Machine-learning estimates, not calculations

Task: estimate the ML-r²SCAN+rVV10 result for hexagonal Mg(10-10) on a MgCu2-type ZrW2(111) substrate.
Answer: work of separation W_sep 3.5 J m⁻²

Q: What does ML-r²SCAN+rVV10 give for TaN(10-10) (P-62m) on a trigonal Mg3Nb6O11(0001) substrate (remark: this method failed a lab check: work of separation)?
A: The work of separation W_sep is 2.8 J m⁻².

Task: estimate the ML-r²SCAN+rVV10 result for hexagonal Ti3Se4(10-10) on a hexagonal close-packed Lu(10-11) substrate.
Answer: work of separation W_sep 2.2 J m⁻²

Task: estimate the ML-r²SCAN+rVV10 result for P63/mmc ZrNi3(0001) on Pbcn Mo2C(010).
Answer: work of separation W_sep 4.4 J m⁻²

Q: What does ML-r²SCAN+rVV10 give for Pm-3n V3Si(111) on Pmc21 InGaN2(110) [wurtzite (10-10)] (remark: this method failed a lab check: work of separation)?
A: The work of separation W_sep is 3.5 J m⁻².

Q: What does ML-r²SCAN+rVV10 give for orthorhombic SrGa2Te4(010) on an ε-GaSe(0001) substrate?
A: The work of separation W_sep is 0.3 J m⁻².

Q: What does ML-r²SCAN+rVV10 give for orthorhombic Y3Ge5(001) on a cubic Ca(100) substrate?
A: The work of separation W_sep is 1.9 J m⁻².

Q: What does ML-r²SCAN+rVV10 give for cubic YZn(100) on a hexagonal TiSe(10-10) substrate?
A: The work of separation W_sep is 2.2 J m⁻².

Q: What does ML-r²SCAN+rVV10 give for hexagonal LaGa2(0001) on a tetragonal Nb5Te4(110) substrate?
A: The work of separation W_sep is 1.5 J m⁻².

Task: estimate the ML-r²SCAN+rVV10 result for P-Ti3AlC(100) on a body-centered cubic Mo(100) substrate.
Answer: work of separation W_sep 4.5 J m⁻²

Task: estimate the ML-r²SCAN+rVV10 result for cubic ScSb(100) on a cubic YPd3(110) substrate.
Answer: work of separation W_sep 2.6 J m⁻²

Q: What does ML-r²SCAN+rVV10 give for tetragonal YPO4(110) on an orthorhombic Cu2ZnSiS4(110) substrate?
A: The work of separation W_sep is 0.7 J m⁻².

Q: What does ML-r²SCAN+rVV10 give for monoclinic MoTe2(001) on a tetragonal SnO2(110) substrate (remark: this method failed a lab check: work of separation)?
A: The work of separation W_sep is 0.4 J m⁻².

Q: What does ML-r²SCAN+rVV10 give for tetragonal SnO(001) on a tetragonal Cu2S(101) substrate?
A: The work of separation W_sep is 0.6 J m⁻².

Q: What does ML-r²SCAN+rVV10 give for cubic TiW(111) [bcc (111)] on a monoclinic YNbO4(22-1) substrate (remark: this method failed a lab check: work of separation)?
A: The work of separation W_sep is 2.4 J m⁻².

Q: What does ML-r²SCAN+rVV10 give for bct In(001) on a tetragonal CuGaTe2(110) substrate (remark: this method failed a lab check: work of separation)?
A: The work of separation W_sep is 0.7 J m⁻².